crystal  symmetry  case  functional  remark  result
AlP (110) with a TiAl overlayer  -  -  ML-r²SCAN  -  interface energy 0.63 J/m²
GeS2  P-3m1  -  ML-DFT-LDA  -  shear modulus 27.6 GPa
stack of two VOBr2 monolayers  -  -  ML-r²SCAN+rVV10  this method failed a lab check  work of separation 0.235 J/m²
YMg4Co2Ge12Au4  P1, No. 1  -  ML-r²SCAN  -  estimated band gap 0.00 eV
Ar (110)/RbTbSe2 (10-14) interface  -  -  ML-r²SCAN+rVV10  this method failed a lab check  work of separation 0.12 J/m²
Tl2Ti2O7  P-6, No. 174  -  ML-B3LYP  -  estimated band gap 2.29 eV
CuInS2  I-42d, No. 122  (1 1 0) face  ML-r²SCAN+rVV10  -  ionization potential 5.23 eV
AuCdGa  P-62m, No. 189  -  ML-r²SCAN  -  plasma frequency 6.31 eV
Sr(001) on ScN(001) (rock salt structure)  -  -  ML-r²SCAN+rVV10  this method failed a lab check  work of separation 0.69 J/m²
La2Ti2SiO9  C2/m, No. 12  (0 0 1) face  ML-r²SCAN+rVV10  -  surface energy 1.26 J/m²
interface between Cu (001) and TiSi (001)  -  -  ML-r²SCAN+rVV10  this method failed a lab check  work of separation 3.08 J/m²
Al2Se2S  I4_1md, No. 109  (1 1 6) face, from the bulk band edges  ML-r²SCAN+rVV10  -  ionization potential 6.23 eV
FeTaBC glass (atomic ratio Fe:Ta:B:C = 77:6:9:8)  -  -  ML-r²SCAN  a learned potential made the glass  density 8.30 g/cm³
AlF3 (10-11)/InTe (100) interface  -  -  ML-r²SCAN+rVV10  this method failed a lab check  work of separation 0.48 J/m²
PtMg on amorphous HfO2 with 4.5 O/nm² between them  -  -  ML-r²SCAN  a learned potential made the glass  unrelaxed work of separation 3.90 J/m²
Mg3SrSc2Ta2O12  P2_1/m, No. 11  -  ML-r²SCAN  without LO-TO splitting  highest zone-center phonon frequency 832 cm⁻¹